Machine-learning estimates, not calculations

[ML-r²SCAN+rVV10] Ta (110) in contact with ZnGa2O4 (001) (remark: this method failed a lab check: a work of adhesion's change between two substrates): work of separation = 2.06 J/m²
[ML-r²SCAN+rVV10] Fd-3m ZrW2 (110) grown on Fd-3m YPt2 (110): work of separation = 4.97 J/m²